# Learned estimates of DFT results (not first-principles results)

1. orthorhombic ZnPdPt₂O₆ (Cmmm), (021) surface plane, from the bulk band edges: ML-HSE06 ionization potential 6.60 eV
2. orthorhombic ordered MgSe₀.₈S₀.₂ (Immm), neutral vacancy on the sulfur sublattice (VS), S-rich limit: ML-r2SCAN E_form 4.72 eV
3. glassy ZrSnTiOx (Zr:Sn:Ti = 84:8:8): ML-r2SCAN with HSE06's shift (remark: a learned potential made the glass; this method failed a lab check) estimated Tauc gap 4.54 eV
4. crystalline MoScN2 on amorphous ZrO2: ML-r2SCAN (remark: a learned potential made the glass; this method failed a lab check) effective gate work function φm,eff 3.66 eV